* β-AlGaO3/β-Al0.75Ga1.25O3 on β-Al0.5In0.25Ga1.25O3(−201): an ML model of a dielectric-dependent hybrid with spin–orbit coupling (remark: this method failed a lab check) valence-band edge of β-AlGaO₃ above that of β-Al₀.₇₅Ga₁.₂₅O₃ -0.07 eV
* SnMgLa (P6₃/mmc, #194): ML-r2SCAN meta-GGA compression modulus 53 GPa
* a-Si₀.₅₉B₀.₃₅La₀.₀₆OxNy (N/(N+O) = 0.45): ML-r2SCAN+rVV10 (remark: a learned potential made the glass) mass density 2.73 g/cm3
* Al₂BeC₂ (R3m, #160): ML-r2SCAN meta-GGA predicted VBM–CBM gap 1.33 eV
* Sn₂SiTe₂ (P6₃/mmc, #194), (101̄4)-oriented surface: ML-r2SCAN meta-GGA r²SCAN adsorption energy of CO -0.51 eV
* BiSiSe₃ (R3̄, #148): ML-r2SCAN+rVV10 shear modulus of elasticity 14.9 GPa
* amorphous Ge44Hf32Ta24 oxide: ML-r2SCAN+rVV10 (remark: a learned potential made the glass) mass density 6.42 g/cm3
* Co₁₃Ni₃ (Pm3̄m, #221), (111)-oriented surface: ML-RPBE RPBE-calculated hydrogen adsorption energy ΔE_H* -0.42 eV
* ZrHfSb (I4/mmm, #139): ML-r2SCAN meta-GGA predicted VBM–CBM gap 0.00 eV
* lithium aluminum nitride (Pmc2₁, #26), (011)-oriented surface: ML-r2SCAN meta-GGA IP 3.15 eV
* CuS(0001)/Cu₃PSe₄(110) contact: ML-r2SCAN+rVV10 with HSE06 band edges (remark: this method failed a lab check) Schottky barrier Φn 0.31 eV
* CoS₂N₄H₂ (Cc, #9): ML-r2SCAN meta-GGA (remark: without LO-TO splitting) highest-frequency Γ mode without LO–TO splitting 3775 cm⁻¹
* nickel chromate (C2/m, #12), (110)-oriented surface: ML-r2SCAN meta-GGA surface formation energy 0.50 J/m²
* Ag₃Hf₅ (P4/mmm, #123), (001)-oriented surface: ML-r2SCAN meta-GGA work function 4.08 eV
* NiTaGe (Pnma, #62), neutral Ta-site vacancy, Ta-rich limit: ML-r2SCAN meta-GGA defect formation energy 1.65 eV
* PtBaS₃ (P6₃/mmc, #194), C substituting for S, defect formation energy minimized over growth conditions: ML-r2SCAN+rVV10 with HSE06 band edges (remark: further charges may be stable) E_form (EF at midgap) 4.22 eV
* MoZrN₂ (Pnma, #62), (103)-oriented surface: an ML model of the study of adsorption in HSE06 (starting from r2SCAN+rVV10's structures) ΔE_ads(CO) at the HSE06 level -2.03 eV
* Cu2Au3Ge (P1): ML-r2SCAN meta-GGA shear modulus of elasticity 20.7 GPa
* InMgLiP₃₀S₈ (P2₁/m, #11): ML-r2SCAN+rVV10 predicted VBM–CBM gap 0.95 eV
* IrTlKF₆ (P312, #149): ML-r2SCAN meta-GGA hole effective mass mp* 12.2 m₀
* Tl in W at 550 K: ML-r2SCAN meta-GGA GB segregation free energy -1.90 eV
* Hg₀.₄₃₇₅Mg₀.₅₆₂₅S₀.₃₇₅Se₀.₆₂₅–Hg₀.₃₇₅Cd₀.₆₂₅S₀.₈₇₅Te₀.₁₂₅ heterointerface grown on Hg₀.₃₇₅Cd₀.₆₂₅S(001): ML-HSE06 with spin–orbit coupling (remark: this method failed a lab check) conduction-band edge of Hg₀.₃₇₅Cd₀.₆₂₅S₀.₈₇₅Te₀.₁₂₅ above that of Hg₀.₄₃₇₅Mg₀.₅₆₂₅S₀.₃₇₅Se₀.₆₂₅ -0.42 eV
* Ag₃Zn₆AlAs₈O₂₉ (P1̄, #2): ML-r2SCAN meta-GGA hole effective mass mp* 15.4 m₀
* Mg2Cd3Se5 (C2), (30-2) surface: ML-r2SCAN meta-GGA IP 6.24 eV